Machine-learning estimates, not calculations

Task: estimate the estimated r2SCAN result for O_C + V_C complex, q = -2 in 3C-SiC.
Answer: migration enthalpy 3.84 eV

Task: estimate the surrogate r2SCAN result for Ti migration by the interstitial mechanism in BeO [P63mc] (wurtzite, charge +4).
Answer: migration barrier 2.29 eV

Task: estimate the surrogate r2SCAN result for Mn on Mg moving with a neighbouring V_Mg in the 0 charge state in MgO (rock-salt).
Answer: migration energy 2.54 eV

Q: What does ML-r2SCAN give for diffusing Y interstitials in charge state +3 in Al2O3 (corundum)?
A: The diffusion barrier is 3.82 eV.

Task: estimate the surrogate r2SCAN result for interstitial selenium diffusion in ZrO2 [P42/nmc] (tetragonal, charge +2).
Answer: diffusion barrier 1.5 eV

Task: estimate the ML-estimated HSE06 result for migration of interstitial Au in LaAlO3 [R-3c] (rhombohedral, charge +3).
Answer: migration enthalpy 2.13 eV

Task: estimate the estimated r2SCAN result for interstitial S atoms in the 0 charge state in ZnSe (zinc-blende).
Answer: long-range migration barrier 0.65 eV

Task: estimate the ML-predicted r2SCAN result for N_F with a neighbouring V_F [-1] in YF3 (orthorhombic).
Answer: energy barrier for diffusion (excluding formation) 0.89 eV

Q: What does ML-predicted r2SCAN give for C migration by the interstitial mechanism in GeO2 [P42/mnm] (rutile, charge 0)?
A: The migration barrier is 1.79 eV.

Q: What does estimated HSE06 give for the interstitial P atom, q = -1 in SrTiO3 (tetragonal)?
A: The migration barrier is 1.24 eV.

Task: estimate the ML-estimated r2SCAN result for B interstitial in charge state +3 in zinc-blende ZnTe.
Answer: activation energy for migration 0.77 eV

Task: estimate the ML-r2SCAN result for Cr_int in the +3 charge state in zinc-blende CdTe.
Answer: energy barrier for diffusion (excluding formation) 0.93 eV

Task: estimate the estimated HSE06 result for Hf-site Cd with an adjacent Hf vacancy, q = -6 in HfO2 [Pca21] (polar orthorhombic).
Answer: diffusion barrier 2.44 eV

Task: estimate the ML-estimated HSE06 result for the La_Zn-V_Zn pair with charge -1 in ZnO [P63mc] (wurtzite).
Answer: rate-limiting migration barrier 1.63 eV

Q: What does ML-predicted HSE06 give for the Ca interstitial, q = +2 in crystalline InGaZnO4, with Ga and Zn ordered in rows?
A: The diffusion barrier is 1.1 eV.